Approximate values from a learned model for possibly hypothetical materials:

Q: What does ML-r2SCAN+rVV10 with HSE06 band edges give for potassium magnesium fluoride (100) (Pm-3m)/molybdenum diselenide (0001) (P63/mmc)?
A: The band offset VBM(KMgF3) − VBM(MoSe2) is -3.81 eV.